Calculated results with some random noise added

Q: What does approximate HSE06 give for the Nb_Hf substitutional defect immediately neighbouring the Lu-on-Hf substitution in monoclinic HfO2?
A: The binding energy (positive if they attract) (Lu_Hf(-1) + Nb_Hf(+1) → Lu_Hf–Nb_Hf(0)) is 0.37 eV.

Q: What does approximate HSE06 give for C on the O site next to a Ga_Al substitution in α-Al2O3?
A: The binding energy (positive if they attract) (C_O(-1) + Ga_Al(0) → C_O–Ga_Al(-1)) is 0.7 eV.

Q: What does approximate HSE06 give for an extra H atom between lattice sites paired with As occupying one C site at nearest-neighbour distance in diamond?
A: The energy of the +1/0 transition above the valence band top is 2.39 eV.

Task: estimate the approximate HSE06 result for a nearest-neighbor pair of Li at a Ga site and As in place of one N atom in wurtzite GaN (remark: As_N–Li_Ga(+4) can rearrange into a lower defect; As_N–Li_Ga(+4) may not be converged; As_N–Li_Ga can rearrange into a lower defect; a lower state of As_N–Li_Ga(+4) may be missing).
Answer: binding energy of the complex formed via As_N(+1) + Li_Ga(+1) + 2 h⁺ → As_N–Li_Ga(+4) 3.9 eV